- (012) K<sub>3</sub>BiP<sub>2</sub>S<sub>8</sub> surface (space group P2<sub>1</sub>2<sub>1</sub>2<sub>1</sub>), from the bulk band edges: ML-HSE06 IP 5.75 eV
- La2Na2O2TeS (space group P4mm), Mg on La's site, in the growth that favours it most: ML-r2SCAN with HSE06 band edges (remark: further charges may be stable) energy of defect formation with the Fermi level at the gap centre 0.81 eV
- junction between GaAs and In<sub>0.1875</sub>Al<sub>0.5625</sub>Ga<sub>0.25</sub>As grown on GaAs<sub>0.5625</sub>P<sub>0.4375</sub>(110): ML-HSE06 with spin–orbit coupling (remark: this method failed a lab check) conduction-band edge of In<sub>0.1875</sub>Al<sub>0.5625</sub>Ga<sub>0.25</sub>As above that of GaAs -0.11 eV
- CrV5N3 (space group Cm): ML-r2SCAN E<sub>f</sub> -0.95 eV/atom
- Si0.28125Ge0.71875/Sn0.03125Ge0.96875 on In0.75Al0.25As(001): ML-HSE06 with spin–orbit coupling (remark: this method failed a lab check) conduction-band edge of Sn<sub>0.03125</sub>Ge<sub>0.96875</sub> above that of Si<sub>0.28125</sub>Ge<sub>0.71875</sub> 0.00 eV
- amorphous Si51Al44Sc5 oxide: an ML model of a learned potential density 2.50 g/cm3
- hexagonal BN(0001)/Er<sub>2</sub>O<sub>2</sub>Se(0001), fit 3: ML-r2SCAN+rVV10 with HSE06 band edges (remark: 4f levels left out) valence-band edge of BN above that of Er<sub>2</sub>O<sub>2</sub>Se -1.94 eV
- amorphous SiO2/HfO2 with an oxide layer of 75% Zr and 25% Sr: ML-r2SCAN (remark: a learned potential made the glass; this method failed a lab check; the HfO2 is largely crystalline) shift in threshold voltage -0.417 V
- YCa2PdCu2Al3 (space group Amm2): ML-r2SCAN bulk modulus 72 GPa
- orthorhombic aluminum silver tungsten oxide AlAgW2O8 (space group #33): ML-HSE06 predicted band gap 3.74 eV
- amorphous SiO<sub>2</sub>–HfO<sub>2</sub> dielectric stack incorporating a layer of Lu–Pm–O with cation fractions of 50% Lu and 50% Pm: ML-r2SCAN (remark: a learned potential made the glass; this method failed a lab check; the HfO2 is largely crystalline) shift in threshold voltage -0.399 V
- Nd<sub>2</sub>BaSn<sub>2</sub> (space group P4mm), Ba–Sn exchange defect, charge: 0: ML-r2SCAN energy required to interchange two atoms on nearby lattice sites 2.73 eV
- W<sub>2</sub>O<sub>3</sub>(BO<sub>3</sub>)<sub>2</sub> (space group R32): ML-r2SCAN electronic contribution to the dielectric constant from r2SCAN 4.41
- (001) Y<sub>4</sub>PtAu<sub>3</sub> surface (space group Pmm2): ML-r2SCAN surface energy σ 1.01 J m⁻²
- Cu<sub>4</sub>OI<sub>2</sub> (space group Fdd2): ML-r2SCAN high-frequency relative permittivity 7.19
- (11-20) TiRu<sub>3</sub>H<sub>8</sub> surface (space group P3m1): ML-r2SCAN surface energy σ 0.93 J m⁻²
- Hf5Ga3 on CdTe(110): ML-r2SCAN γ<sub>int</sub> 0.46 J m⁻²
- Ba<sub>3</sub>Ge<sub>6</sub>Ir<sub>2</sub>Pd<sub>4</sub> (space group I4/mmm): ML-r2SCAN free-carrier plasma frequency 3.61 eV
- amorphous Si92Al8 oxynitride with 30% N: ML-r2SCAN (remark: a learned potential made the glass) predicted E<sub>gap</sub> (incl. tail states) 3.88 eV
- amorphous Zr<sub>20.4</sub>Si<sub>10.6</sub>In<sub>1.7</sub>Mg<sub>1.4</sub>O<sub>65.9</sub>: ML-r2SCAN+rVV10 (remark: a learned potential made the glass) Young's modulus E 110 GPa
- In0.4375Ga0.5625As/InAs0.9375Sb0.0625 on In0.5Al0.5As(001): ML-HSE06 with spin–orbit coupling (remark: this method failed a lab check) conduction-band edge of InAs<sub>0.9375</sub>Sb<sub>0.0625</sub> above that of In<sub>0.4375</sub>Ga<sub>0.5625</sub>As -0.19 eV
- Mg<sub>2</sub>TiGeO<sub>6</sub> (space group R3): ML-HSE06 high-frequency relative permittivity 3.93
- Fe(110) on CaSnO3(001) (orthorhombic perovskite structure): ML-r2SCAN+rVV10 (remark: this method failed a lab check) ideal work of separation 2.58 J m⁻²
- (-122) ZnLu<sub>2</sub>Se<sub>4</sub> surface (space group P-1): an ML model of the study of adsorption in HSE06+D4 (starting from r2SCAN+rVV10's structures) HSE06+D4 adsorption energy of oxygen 1.04 eV
- Ba<sub>2</sub>AuZn<sub>3</sub> (space group Cm), neutral zinc vacancy defect, under zinc-rich conditions: ML-r2SCAN E<sub>f</sub> 0.40 eV
- BiGaSe3 (space group Ama2), neutral Se vacancy, Se-rich: ML-r2SCAN+rVV10 E<sub>f</sub> 2.03 eV
- LuPdPb (space group P-62m): ML-r2SCAN shear modulus G 36.9 GPa
- ordered ScSI<sub>0.5</sub>Cl<sub>0.5</sub> (space group Pmm2): ML-HSE06 predicted band gap 2.65 eV
- N in an hcp Co matrix (T = 500 K): ML-r2SCAN segregation free energy at grain boundaries (ΔF<sub>seg</sub>) -0.55 eV
- a-Al<sub>2</sub>O<sub>3</sub> covered by PbTa: ML-r2SCAN (remark: a learned potential made the glass; this method failed a lab check) effective work function of the metal on the dielectric 4.31 eV
- RaTi<sub>2</sub>O<sub>5</sub> (space group Pbam): ML-r2SCAN+rVV10 E<sub>f</sub> -3.37 eV/atom
- technetium dioxide (space group Pnma): ML-r2SCAN+D4 predicted band gap 0.82 eV